Compound, Space group, Theory, Result
LaPtSn, P-62m, ML-r2SCAN, ε′(633 nm) 4
BaAg2MnV2O8, C2/c, ML-r²SCAN+U, separation of the two highest valence bands in the VBM spin channel 0.02 eV